Rough figures, taken from calculations and perturbed at random.

In approximate r2SCAN, the migration energy for two-dimensional diffusion in the (0 0 1) plane associated with migration of the In interstitial in 4H-SiC (q=+1) is about 3.5 eV.
Turning to Ti at the Hf position paired with a Si vacancy in HfSiO4 (I41/amd, no. 141) (remark: Ti_Hf–v_Si(-4) may not be converged; the host may rearrange around Ti_Hf–v_Si(-5); Ti_Hf–v_Si(-5) may not be converged; Ti_Hf–v_Si can rearrange into a lower defect), the approximate r2SCAN charge-state transition level (5-/4-) referenced to the VBM amounts to about 5.07 eV.
Going by approximate r2SCAN, the binding energy ((Sn_In-H_i) (q = +2) from Sn_In (q = +1) + H_i (q = +1), energy cost of separating the pair) for Sn on In's site next to interstitial H in zinc-blende InP (F-43m) should be -0.03 eV.
We report the approximate PBE0 binding energy ((Nb_Hf-V_O) (q = +3) from Nb_Hf (q = +1) + V_O (q = +2), energy cost of separating the pair) for Nb at the Hf position paired with an O vacancy in monoclinic HfO2 as about 0.1 eV.
With the approximate HSE06 with spin–orbit coupling functional, the E_seg relative to the bulk for As substituting for Si in plane 5 (site 1, 4 Si neighbors) at the a-Ti0.50Si0.50/Si interface, sample 17 works out to -0.63 eV.
